Neural-network predictions (not first-principles results):

Task: estimate the ML-DD-RSH-CAM result for a Fe-on-In substitution (Fe_In) in InI3 in R-3 (remark: further charges may be stable).
Answer: (-/0) acceptor level above the valence band 1.40 eV

Q: What does ML-r²SCAN give for ZrO2 covered by AuMn, with 7 interfacial O atoms per nm² (remark: a learned potential made the glass)?
A: The unrelaxed work of adhesion is 2.96 J m⁻².

Task: estimate the ML-r2SCAN+rVV10 result for C21H14ClNO in P-1.
Answer: me* 6.7 m_e

Q: What does ML-r2SCAN+rVV10 give for Li3Zn4GeAs5(011) in P-1?
A: The IP is 4.11 eV.

Q: What does ML-r²SCAN give for NaHfAl2SiN5(10-1) in P2_1?
A: The surface energy is 1.63 J m⁻².

Task: estimate the ML-HSE06 result for antisite As on the In sublattice (As_In) in In4As3P in P-43m (remark: further charges may be stable).
Answer: (0/+) donor level above the valence band 0.64 eV

Task: estimate the ML-r²SCAN result for a neutral Si vacancy in SrGa8Si3 in Cmcm (Si-rich).
Answer: formation energy 0.45 eV

Task: estimate the ML-HSE06 with spin–orbit coupling result for the interface of GaAs0.5Sb0.5 with In0.625Al0.3125Ga0.0625P, strained to GaAs0.75P0.25 (110) (remark: this method failed a lab check).
Answer: conduction-band edge of In0.625Al0.3125Ga0.0625P above that of GaAs0.5Sb0.5 0.13 eV

Q: What does ML-PBEsol give for Li2CaGaAu4(131) in P1?
A: The work function is 3.66 eV.

Task: estimate the ML-r2SCAN+rVV10 result for amorphous Al58Ta33Hf9 oxide (remark: a learned potential made the glass).
Answer: tensile modulus 129 GPa

Q: What does ML-r²SCAN give for La2CdO4 in Pnma?
A: The formation energy is -2.89 eV/atom.

Task: estimate the ML-PBEsol result for L12 CuPd3.
Answer: intrinsic resistivity at 300 K 7.5 μΩ cm

Q: What does an ML model of a dielectric-dependent hybrid with spin–orbit coupling give for the interface of β-Al0.5In0.5GaO3 with β-Al1.25Ga0.75O3, strained to β-Ga2O3 (−201) (remark: this method failed a lab check)?
A: The valence-band edge of β-Al0.5In0.5GaO3 above that of β-Al1.25Ga0.75O3 is 0.68 eV.

Q: What does ML-r²SCAN give for NaCa2P3PbO11 in P2_1 (at 300 K)?
A: The lattice thermal conductivity without isotope scattering is 1.03 W/mK.

Task: estimate the ML-r²SCAN result for Co2ZnGa in I4/mmm.
Answer: formation energy -0.04 eV/atom

Q: What does ML-r2SCAN, quasi-harmonic to first order give for Ti3Mn10Ge2O30 in C2/c?
A: The direction-averaged linear expansion coefficient αL(300 K) computed with the r2SCAN functional is 5.1 10⁻⁶/K.